These calculated values have been blurred a little, so none is exact

| Crystal | Symmetry | Case | Functional | Result |
|---|---|---|---|---|
| hexagonal gallium(III) nitride | - | defect pair of Mn replacing Ga and C replacing N (Mn_Ga–C_N) | approximate hybrid DFT (HSE06) | (0/1-) level relative to the valence band maximum 2.27 eV |
| 2H-MoS2 | P63/mmc | F on S's site next to W on Mo's site | approximate hybrid DFT (HSE06) | (1+/0) level relative to the valence band maximum 0.39 eV |